Estimated by a model fitted to DFT

Calculations on Ta3B2 (100) (P4/mbm) with a TaGe2 (10-10) (P6222) overlayer with ML-r2SCAN+rVV10 yield an interface separation energy of 4.34 J m-2.
Calculations on ZnWO4 (111) (P2/c) with a BaS3 (001) (P-421m) overlayer with ML-r2SCAN+rVV10 yield an interface separation energy of 0.35 J m-2.
Calculations on YPt2 (100) (Fd-3m) with a Rh (100) (Fm-3m) overlayer with ML-r2SCAN+rVV10 yield an interface separation energy of 4.3 J m-2.
Calculations on Pm-3m TmAu(110) on Cmmm CdUO4(010) with ML-r2SCAN+rVV10 (remark: this method failed a lab check: work of separation) yield an interface separation energy of 2.43 J m-2.
With ML-r2SCAN+rVV10, we obtain for BaO2 (001) (I4/mmm) with a RbHoS2 (11-20) (R-3m) overlayer an interface separation energy of 0.58 J m-2.
Calculations on the Li (110)/anatase-structured TiO2 (001) interface with ML-r2SCAN+rVV10 (remark: this method failed a lab check: a work of adhesion's change between two substrates) yield a work of interfacial separation per unit area of 2.16 J m-2.
With ML-r2SCAN+rVV10, we obtain for TlBr (110) (Pm-3m) with a CoF2 (110) (P42/mnm) overlayer an interface separation energy of 0.42 J m-2.
Calculations on R-3m RbSmO2(10-14) on Pnma YAlO3(001) with ML-r2SCAN+rVV10 yield an interface separation energy of 1 J m-2.
With ML-r2SCAN+rVV10, we obtain for TiSi (110) (Pnma) with a CuSe2 (010) (Pnnm) overlayer an interface separation energy of 2.07 J m-2.
Calculations on NaErS2 (10-14) (R-3m) with an ErSb (100) (Fm-3m) overlayer with ML-r2SCAN+rVV10 (remark: this method failed a lab check: work of separation) yield an interface separation energy of 0.57 J m-2.
With ML-r2SCAN+rVV10, we obtain for CaSe (100) (Fm-3m) with a LaB6 (111) (Pm-3m) overlayer (remark: this method failed a lab check: work of separation) an interface separation energy of 0.53 J m-2.
With ML-r2SCAN+rVV10, we obtain for V3Ge (110) (Pm-3n) with a Co2MnAl (110) (Fm-3m) overlayer an interface separation energy of 4.88 J m-2.
Calculations on Li (110) (Im-3m) with a Cu6Sn5 (001) (C2/c) overlayer with ML-r2SCAN+rVV10 yield an interface separation energy of 1.92 J m-2.
Calculations on Na (100) (Im-3m) with a Nb3Sn (110) (Pm-3n) overlayer with ML-r2SCAN+rVV10 yield an interface separation energy of 1.18 J m-2.
Calculations on the Sr (111)/Sn-terminated Ti2SnC (0001) interface with ML-r2SCAN+rVV10 (remark: this method has passed no lab check, and failed one on pairs that react) yield a work of interfacial separation per unit area of 1.96 J m-2.
Calculations on PtF4 (010) (Fdd2) with a NbIr (101) (P4/mmm) overlayer with ML-r2SCAN+rVV10 (remark: this method failed a lab check: work of separation) yield an interface separation energy of 5.01 J m-2.
With ML-r2SCAN+rVV10, we obtain for Ba3P14 (010) (P21/c) with a LaSb (100) (Fm-3m) overlayer (remark: this method failed a lab check: work of separation) an interface separation energy of 0.56 J m-2.
Calculations on CaO2 (001) (I4/mmm) with a CsH (110) (Fm-3m) overlayer with ML-r2SCAN+rVV10 yield an interface separation energy of 0.48 J m-2.
Calculations on P-4m2 AlInAs2(112) [zincblende (110)] on Ibam SiS2(010) with ML-r2SCAN+rVV10 yield an interface separation energy of 0.2 J m-2.
With ML-r2SCAN+rVV10, we obtain for R-3m Sr3P2O8(0001) on I4/mmm K2HgO2(001) an interface separation energy of 0.6 J m-2.
Calculations on LaYO3 (100) (Pnma) with a Lu (0001) (P63/mmc) overlayer with ML-r2SCAN+rVV10 (remark: this method failed a lab check: work of separation) yield an interface separation energy of 2.17 J m-2.
With ML-r2SCAN+rVV10, we obtain for Pm-3m BaMoO3(100) on P4/nmm AgLaOS(001) (remark: this method failed a lab check: work of separation) an interface separation energy of 1.31 J m-2.
With ML-r2SCAN+rVV10, we obtain for AgMg(110) on W-ended W2B(001) (CuAl2 structure) (remark: this method has passed no lab check, and failed one on pairs that react) a work of interfacial separation per unit area of 3.25 J m-2.
Calculations on Li3P (0001) (P63/mmc) with a Ta2Ni (110) (I4/mcm) overlayer with ML-r2SCAN+rVV10 (remark: this method failed a lab check: work of separation) yield an interface separation energy of 2.11 J m-2.